Estimated by a model fitted to DFT

Within ML-r2SCAN+rVV10, Ga2AsP(001) [P-4m2] [zincblende (100)] deposited on Bi2GeO5(100) [Cmc21] is found to have a work of separation W_sep of 1.53 J m⁻².
TbMg(110) [Pm-3m] deposited on LaTaO4(100) [P21/c] was studied in ML-r2SCAN+rVV10 (remark: this method failed a lab check: work of separation), where its work of separation W_sep equals 1.42 J m⁻².
Within ML-r2SCAN+rVV10, R-3m RbLaSe2(11-20) on F-43m InSb(110) is found to have a work of separation W_sep of 0.83 J m⁻².
Within ML-r2SCAN+rVV10, PdGe(111) [Pnma] deposited on Li3N(11-20) [P6/mmm] (remark: this method failed a lab check: work of separation) is found to have a work of separation W_sep of 2.02 J m⁻².
IrGe4(0001) [P3121] deposited on Lu(0001) [P63/mmc] was studied in ML-r2SCAN+rVV10, where its work of separation W_sep equals 3.76 J m⁻².
Ag(110) [Fm-3m] deposited on CaAg(010) [Cmcm] was studied in ML-r2SCAN+rVV10, where its work of separation W_sep equals 1.94 J m⁻².
ZrTe(10-10) [P-6m2] deposited on CuInTe2(110) [I-42d] was studied in ML-r2SCAN+rVV10 (remark: this method failed a lab check: work of separation), where its work of separation W_sep equals 0.24 J m⁻².
Within ML-r2SCAN+rVV10, Hf2Si(211) [I4/mcm] deposited on CdO(100) [Fm-3m] (remark: this method failed a lab check: work of separation) is found to have a work of separation W_sep of 3.1 J m⁻².
Within ML-r2SCAN+rVV10, Pnma TiB(210) on Im-3m Cs(100) is found to have a work of separation W_sep of 0.85 J m⁻².
Within ML-r2SCAN+rVV10, BaMoO4(001) [I41/a] deposited on SiGe(110) [F-43m] is found to have a work of separation W_sep of 0.9 J m⁻².
LaTe(100) [Fm-3m] deposited on Rb2TeCl6(100) [Fm-3m] was studied in ML-r2SCAN+rVV10 (remark: this method failed a lab check: work of separation), where its work of separation W_sep equals 0.37 J m⁻².
TbZn(110) [Pm-3m] deposited on AlAsO4(01-12) [P3121] was studied in ML-r2SCAN+rVV10 (remark: this method failed a lab check: work of separation), where its work of separation W_sep equals 2.56 J m⁻².